Approximate values from a learned model for possibly hypothetical materials (not first-principles results):

With ML-r²SCAN+rVV10, we obtain for the Mg₃Au₄Sb₄(001) surface (space group Immm) a work function Φ of 4.53 eV.
With ML-r²SCAN, we obtain for the Sr₃TiFeGe₁₃(010) surface (space group Pc) a work function Φ of 3.88 eV.